{"compound": "Ga2RuLi4", "space_group": "R-3m", "method": "ML-r²SCAN, quasi-harmonic to first order", "average linear CTE at 300 K (r2SCAN) [×10⁻⁶ K⁻¹]": 28.7}